Estimates from a network trained on simulations for possibly hypothetical materials (not simulated directly).

orthorhombic Ag₄AsSe₃S₂ (Amm2, No. 38) | ML-r2SCAN+rVV10 (remark: without LO-TO splitting) | highest-frequency Γ mode without LO–TO splitting 337 1/cm
hexagonal V₄MoO₈ (P6₃/mmc, No. 194) | ML-r2SCAN meta-GGA (remark: without LO-TO splitting) | highest-frequency Γ mode without LO–TO splitting 707 1/cm
tetragonal ordered NaTa₀.₅Nb₀.₅N₂ (I4̄2d, No. 122) | ML-r2SCAN meta-GGA (remark: without LO-TO splitting) | highest-frequency Γ mode without LO–TO splitting 947 1/cm
trigonal Ba₃In₂Ge₄Rh₆ (P3̄1m, No. 162) | ML-r2SCAN meta-GGA (remark: without LO-TO splitting) | highest-frequency Γ mode without LO–TO splitting 253 1/cm
cubic Bi₃GaSe₆ (I4̄3m, No. 217) | ML-r2SCAN+rVV10 (remark: without LO-TO splitting) | highest-frequency Γ mode without LO–TO splitting 240 1/cm
rhombohedral Ba₃Mn₂MoO₉ (R3c, No. 161) | ML-r2SCAN+U (remark: without LO-TO splitting) | highest-frequency Γ mode without LO–TO splitting 775 1/cm
triclinic MgLa₄O₁₀ (P1̄, No. 2) | ML-r2SCAN+U (remark: without LO-TO splitting) | highest-frequency Γ mode without LO–TO splitting 1029 1/cm
CdBeS2 (Pna21) | ML-r2SCAN meta-GGA (remark: without LO-TO splitting) | highest-frequency Γ mode without LO–TO splitting 556 1/cm
cubic ordered Ga₀.₂₅Al₀.₇₅N (P4̄3m, No. 215) | ML-r2SCAN meta-GGA (remark: without LO-TO splitting) | highest-frequency Γ mode without LO–TO splitting 740 1/cm
tetragonal SrGa₂Ge₂ (I4/mmm, No. 139) | ML-r2SCAN meta-GGA (remark: without LO-TO splitting) | highest-frequency Γ mode without LO–TO splitting 221 1/cm
monoclinic Ca₁₂NiO₂₀ (C2, No. 5) | ML-r2SCAN+U (remark: without LO-TO splitting) | highest-frequency Γ mode without LO–TO splitting 794 1/cm
tetragonal MgSnP₂ (P4₁2₁2, No. 92) | ML-r2SCAN+rVV10 (remark: without LO-TO splitting) | highest-frequency Γ mode without LO–TO splitting 378 1/cm
tetragonal MnFeGe₂F₁₂ (I4̄2d, No. 122) | ML-r2SCAN+U (remark: without LO-TO splitting) | highest-frequency Γ mode without LO–TO splitting 695 1/cm
ZnAlON (P41) | ML-r2SCAN meta-GGA (remark: without LO-TO splitting) | highest-frequency Γ mode without LO–TO splitting 815 1/cm
rhombohedral YGeS (R3̄m, No. 166) | ML-r2SCAN+rVV10 (remark: without LO-TO splitting) | highest-frequency Γ mode without LO–TO splitting 293 1/cm
orthorhombic Gd₁₁Al₂₀SbO₄₈ (F222, No. 22) | ML-r2SCAN meta-GGA (remark: without LO-TO splitting) | highest-frequency Γ mode without LO–TO splitting 836 1/cm
trigonal LiBiSnTe₃ (P3m1, No. 156) | ML-r2SCAN+rVV10 (remark: without LO-TO splitting) | highest-frequency Γ mode without LO–TO splitting 257 1/cm
CaCO3 (Pmmn) | ML-r2SCAN meta-GGA (remark: without LO-TO splitting) | highest-frequency Γ mode without LO–TO splitting 1503 1/cm
NaBa3NbS6 (R-3c) | ML-r2SCAN+rVV10 (remark: without LO-TO splitting) | highest-frequency Γ mode without LO–TO splitting 351 1/cm
orthorhombic LaYAl₂O₆ (Imm2, No. 44) | ML-r2SCANh (remark: without LO-TO splitting) | highest-frequency Γ mode without LO–TO splitting 776 1/cm
Sr7Zr(ScO3)6 (P4/mmm) | ML-r2SCAN meta-GGA (remark: without LO-TO splitting) | highest-frequency Γ mode without LO–TO splitting 785 1/cm
Li4Ca3Si2N6 (C2/c) | ML-HSE06 hybrid DFT (remark: without LO-TO splitting) | highest-frequency Γ mode without LO–TO splitting 908 1/cm
tetragonal MnLiZnSnSe₄ (I4̄, No. 82) | ML-r2SCAN+rVV10 (remark: without LO-TO splitting) | highest-frequency Γ mode without LO–TO splitting 292 1/cm
monoclinic Bi₂SWO₈ (P2₁/c, No. 14) | ML-r2SCAN meta-GGA (remark: without LO-TO splitting) | highest-frequency Γ mode without LO–TO splitting 1130 1/cm